Approximate values from a learned model for possibly hypothetical materials (not calculations).

At the ML model of a dielectric-dependent hybrid with spin–orbit coupling level, the β-Al₀.₂₅In₀.₂₅Ga₁.₅O₃/β-AlGaO₃ heterojunction, (010) orientation, at the in-plane lattice constant of β-Al₀.₂₅In₀.₂₅Ga₁.₅O₃ (remark: this method failed a lab check) shows a hole barrier from the first layer into the second of 0.01 eV.

At the ML model of a dielectric-dependent hybrid with spin–orbit coupling level, the β-(AlₓGa₁₋ₓ)₂O₃ (x = 0.375)/β-(AlₓGa₁₋ₓ)₂O₃ (x = 0.75) heterojunction, (010) orientation, at the in-plane lattice constant of β-Al₀.₅In₀.₅GaO₃ (remark: this method failed a lab check) shows a hole barrier from the first layer into the second of 0.19 eV.

According to an ML model of a dielectric-dependent hybrid with spin–orbit coupling, the PbTiO₃/KₓNa₁₋ₓNbO₃ (x = 0.5) heterojunction, (001) orientation, at the in-plane lattice constant of Ba₀.₅Pb₀.₅TiO₃ (remark: this method failed a lab check) has a hole barrier from the first layer into the second of 1.00 eV.

At the ML model of a dielectric-dependent hybrid with spin–orbit coupling level, the KTaₓSb₁₋ₓO₃ (x = 0.5)/LaScO₃ heterojunction, (001) orientation, at the in-plane lattice constant of KTaO₃ (remark: this method failed a lab check) shows a hole barrier from the first layer into the second of -0.51 eV.

At the ML model of a dielectric-dependent hybrid with spin–orbit coupling level, the KTaₓNb₁₋ₓO₃ (x = 0.5)/Ba₀.₅Sr₀.₅Hf₀.₂₅Sn₀.₇₅O₃ heterojunction, (001) orientation, at the in-plane lattice constant of BaSn₀.₅Ti₀.₅O₃ (remark: this method failed a lab check) shows a hole barrier from the first layer into the second of 0.59 eV.

At the ML model of a dielectric-dependent hybrid with spin–orbit coupling level, the PbSnO₃/Sr₀.₅Pb₀.₅Sn₀.₅Ti₀.₅O₃ heterojunction, (001) orientation, at the in-plane lattice constant of PbSnO₃ (remark: this method failed a lab check) shows a hole barrier from the first layer into the second of -0.05 eV.

At the ML model of a dielectric-dependent hybrid with spin–orbit coupling level, the LaₓY₁₋ₓAlO₃ (x = 0.5)/LaAlₓSc₁₋ₓO₃ (x = 0.75) heterojunction, (001) orientation, at the in-plane lattice constant of NdScO₃ (remark: this method failed a lab check) shows a hole barrier from the first layer into the second of -0.13 eV.

At the ML model of a dielectric-dependent hybrid with spin–orbit coupling level, β-Al0.5In0.5GaO3/β-Al1.5In0.5O3 on β-In0.5Ga1.5O3(010) (remark: this method failed a lab check) shows a hole barrier from the first layer into the second of 0.40 eV.

At the ML model of a dielectric-dependent hybrid with spin–orbit coupling level, the β-Al₀.₇₅In₀.₅Ga₀.₇₅O₃/β-(AlₓGa₁₋ₓ)₂O₃ (x = 0.375) heterojunction, (001) orientation, at the in-plane lattice constant of β-AlGaO₃ (remark: this method failed a lab check) shows a hole barrier from the first layer into the second of 0.28 eV.

According to an ML model of a dielectric-dependent hybrid with spin–orbit coupling, the SrₓPb₁₋ₓSnO₃ (x = 0.5)/PbSnₓTi₁₋ₓO₃ (x = 0.5) heterojunction, (001) orientation, at the in-plane lattice constant of Y₀.₅Bi₀.₅ScO₃ (remark: this method failed a lab check) has a hole barrier from the first layer into the second of -0.30 eV.

At the ML model of a dielectric-dependent hybrid with spin–orbit coupling level, the β-(InₓGa₁₋ₓ)₂O₃ (x = 0.125)/β-(InₓGa₁₋ₓ)₂O₃ (x = 0.25) heterojunction, (010) orientation, at the in-plane lattice constant of β-Ga₂O₃ (remark: this method failed a lab check) shows a hole barrier from the first layer into the second of -0.07 eV.

According to an ML model of a dielectric-dependent hybrid with spin–orbit coupling, the SrHfₓTi₁₋ₓO₃ (x = 0.5)/PbTiO₃ heterojunction, (001) orientation, at the in-plane lattice constant of GdScO₃ (remark: this method failed a lab check) has a hole barrier from the first layer into the second of -1.33 eV.

According to an ML model of a dielectric-dependent hybrid with spin–orbit coupling, the La₀.₅Y₀.₅Al₀.₅Sc₀.₅O₃/NaNbO₃ heterojunction, (001) orientation, at the in-plane lattice constant of SrTiO₃ (remark: this method failed a lab check) has a hole barrier from the first layer into the second of -0.04 eV.

According to an ML model of a dielectric-dependent hybrid with spin–orbit coupling, the KₓNa₁₋ₓNbO₃ (x = 0.5)/AgTaₓNb₁₋ₓO₃ (x = 0.25) heterojunction, (001) orientation, at the in-plane lattice constant of Ba₀.₅Sr₀.₅Zr₀.₂₅Ti₀.₇₅O₃ (remark: this method failed a lab check) has a hole barrier from the first layer into the second of -0.57 eV.

According to an ML model of a dielectric-dependent hybrid with spin–orbit coupling, the BaₓPb₁₋ₓSnO₃ (x = 0.5)/YInO₃ heterojunction, (001) orientation, at the in-plane lattice constant of SrTiO₃ (remark: this method failed a lab check) has a hole barrier from the first layer into the second of 0.01 eV.

According to an ML model of a dielectric-dependent hybrid with spin–orbit coupling, the β-(AlₓIn₁₋ₓ)₂O₃ (x = 0.75)/β-AlGaO₃ heterojunction, (010) orientation, at the in-plane lattice constant of β-Al₁.₅In₀.₅O₃ (remark: this method failed a lab check) has a hole barrier from the first layer into the second of -0.26 eV.

According to an ML model of a dielectric-dependent hybrid with spin–orbit coupling, the β-Al₁.₅In₀.₂₅Ga₀.₂₅O₃/β-Al₁.₂₅In₀.₅Ga₀.₂₅O₃ heterojunction, (001) orientation, at the in-plane lattice constant of β-Al₀.₂₅Ga₁.₇₅O₃ (remark: this method failed a lab check) has a hole barrier from the first layer into the second of -0.22 eV.

At the ML model of a dielectric-dependent hybrid with spin–orbit coupling level, the KTaₓSb₁₋ₓO₃ (x = 0.5)/YAlₓSc₁₋ₓO₃ (x = 0.75) heterojunction, (001) orientation, at the in-plane lattice constant of SrHf₀.₅Ge₀.₅O₃ (remark: this method failed a lab check) shows a hole barrier from the first layer into the second of -0.32 eV.

At the ML model of a dielectric-dependent hybrid with spin–orbit coupling level, Ba0.5Pb0.5ZrO3/BaTi0.25Ge0.75O3 on LSAT(001) (remark: this method failed a lab check) shows a hole barrier from the first layer into the second of 0.88 eV.

At the ML model of a dielectric-dependent hybrid with spin–orbit coupling level, Ba0.5Sr0.5ZrO3/NaTa0.25Sb0.75O3 on LSAT(001) (remark: this method failed a lab check) shows a hole barrier from the first layer into the second of 0.55 eV.

At the ML model of a dielectric-dependent hybrid with spin–orbit coupling level, the β-Ga₂O₃/β-(AlₓGa₁₋ₓ)₂O₃ (x = 0.125) heterojunction, (010) orientation, at the in-plane lattice constant of β-Al₁.₅Ga₀.₅O₃ (remark: this method failed a lab check) shows a hole barrier from the first layer into the second of -0.02 eV.

According to an ML model of a dielectric-dependent hybrid with spin–orbit coupling, the PbTiO₃/BiScO₃ heterojunction, (001) orientation, at the in-plane lattice constant of BiScO₃ (remark: this method failed a lab check) has a hole barrier from the first layer into the second of 0.29 eV.

At the ML model of a dielectric-dependent hybrid with spin–orbit coupling level, the β-Al₁.₂₅In₀.₅Ga₀.₂₅O₃/β-(AlₓGa₁₋ₓ)₂O₃ (x = 0.625) heterojunction, (001) orientation, at the in-plane lattice constant of β-Ga₂O₃ (remark: this method failed a lab check) shows a hole barrier from the first layer into the second of 0.11 eV.

At the ML model of a dielectric-dependent hybrid with spin–orbit coupling level, the BiYO₃/CaZrO₃ heterojunction, (001) orientation, at the in-plane lattice constant of SrTi₀.₅Ge₀.₅O₃ (remark: this method failed a lab check) shows a hole barrier from the first layer into the second of 1.50 eV.

At the ML model of a dielectric-dependent hybrid with spin–orbit coupling level, the LaₓBi₁₋ₓLuO₃ (x = 0.5)/KTaₓNb₁₋ₓO₃ (x = 0.5) heterojunction, (001) orientation, at the in-plane lattice constant of PbTiO₃ (remark: this method failed a lab check) shows a hole barrier from the first layer into the second of 1.22 eV.

At the ML model of a dielectric-dependent hybrid with spin–orbit coupling level, the SrSnO₃/K₀.₅Na₀.₅Ta₀.₂₅Nb₀.₇₅O₃ heterojunction, (001) orientation, at the in-plane lattice constant of NdGaO₃ (remark: this method failed a lab check) shows a hole barrier from the first layer into the second of -0.55 eV.

At the ML model of a dielectric-dependent hybrid with spin–orbit coupling level, the LaGaO₃/LaAlₓY₁₋ₓO₃ (x = 0.75) heterojunction, (001) orientation, at the in-plane lattice constant of NaSbO₃ (remark: this method failed a lab check) shows a hole barrier from the first layer into the second of -0.08 eV.

At the ML model of a dielectric-dependent hybrid with spin–orbit coupling level, the SrₓPb₁₋ₓTiO₃ (x = 0.5)/GdAlO₃ heterojunction, (001) orientation, at the in-plane lattice constant of CaZrO₃ (remark: this method failed a lab check) shows a hole barrier from the first layer into the second of 1.03 eV.

According to an ML model of a dielectric-dependent hybrid with spin–orbit coupling, Sr0.5Pb0.5HfO3/Sr0.5Pb0.5Sn0.5Ge0.5O3 on BiScO3(001) (remark: this method failed a lab check) has a hole barrier from the first layer into the second of 0.39 eV.

At the ML model of a dielectric-dependent hybrid with spin–orbit coupling level, YScO3/BiGa0.5Y0.5O3 on Ba0.5Pb0.5Zr0.5Ge0.5O3(001) (remark: this method failed a lab check) shows a hole barrier from the first layer into the second of -0.78 eV.

According to an ML model of a dielectric-dependent hybrid with spin–orbit coupling, β-Al0.5In0.5GaO3/β-Al0.5In0.25Ga1.25O3 on β-Al0.5In0.25Ga1.25O3(001) (remark: this method failed a lab check) has a hole barrier from the first layer into the second of 0.14 eV.

At the ML model of a dielectric-dependent hybrid with spin–orbit coupling level, the SrHfO₃/SrHfₓSn₁₋ₓO₃ (x = 0.75) heterojunction, (001) orientation, at the in-plane lattice constant of Sr₀.₅Pb₀.₅TiO₃ (remark: this method failed a lab check) shows a hole barrier from the first layer into the second of 0.16 eV.